Zr8Cr (space group R-3), (12-32) surface
functional: an ML model of the study of adsorption in HSE06+D4 (starting from r2SCAN+rVV10's structures)
H adsorption energy (HSE06+D4): -1.21 eV

cubic SrN$_{2}$O$_{6}$(111) deposited on hexagonal GaS(0001)
functional: ML-r2SCAN+rVV10
remark: this method failed a lab check
W$_{sep}$: 0.17 J/m2

BeSiAsP (space group Pmm2, no. 25)
functional: ML-HSE
predicted electronic band gap: 1.15 eV

intermetallic Hf$_{2}$CuSn$_{4}$ (space group Cmcm, no. 63), (101) face
functional: ML-r²SCAN
workfunction: 4.34 eV

amorphous La51Hf39Zr10 oxynitride with 20% N
functional: ML-r²SCAN
remark: a learned potential made the glass
dielectric constant κ (static): 24.1

AlN/Cd$_{x}$Zn$_{1-x}$O (x = 0.125) heterojunction grown on GaN(0001)
functional: ML-HSE06+SOC
remark: this method failed a lab check
VBO (AlN − Cd$_{0.125}$Zn$_{0.875}$O): -0.66 eV

intermetallic Y$_{3}$Au$_{4}$In$_{7}$ (space group C2/m, no. 12)
functional: ML-r²SCAN
intrinsic resistivity at 300 K: 39.0 μΩ·cm

LuTa$_{3}$O$_{9}$ (lutetium tantalum oxide) (space group P2$_{1}$/c, no. 14), Lu interstitial (Lu$_\text{i}$), in the growth that favours it most
functional: ML-r2SCAN with HSE06 band edges
remark: further charges may be stable
formation energy (E$_{F}$ = E$_{g}$/2): -2.09 eV

body-centered cubic niobium, dilute Ge impurity
functional: ML-r²SCAN
impurity solution energy relative to its pure element: -1.02 eV

NaGdSnO$_{4}$ (sodium gadolinium tin oxide) (space group Pnma, no. 62)
functional: ML-r²SCAN
remark: without LO-TO splitting
highest optical phonon frequency at Γ: 707 1/cm

Rb$_{2}$KAsBr$_{6}$ (space group Fm$\bar{3}$m, no. 225)
functional: ML-r2SCAN+rVV10
hole effective mass: 2.52 m_e

intermetallic YAg (space group Cmcm, no. 63), (001) face
functional: ML-r²SCAN
surface energy: 1.15 J/m2

Cu2MgGeSe4 (space group I-4), (110) surface
functional: ML-RPBE
energy of hydrogen adsorption with the revised Perdew–Burke–Ernzerhof (RPBE) functional: 0.31 eV

BaRu electrode on SiO$_{2}$
functional: ML-r²SCAN
remark: a learned potential made the glass; this method failed a lab check
eWF: 2.82 eV

Si-ended La$_{2}$SiO$_{5}$(010)/CuZn(110) interface
functional: ML-r2SCAN+rVV10
remark: this method failed a lab check
W$_{sep}$: 0.76 J/m2

TiO$_{2}$(101) [I4$_{1}$/amd]/rhombohedral KLaO$_{2}$(10$\bar{1}$4) stack
functional: ML-r2SCAN+rVV10 with HSE06 band edges
VBO (TiO$_{2}$ − KLaO$_{2}$): -1.33 eV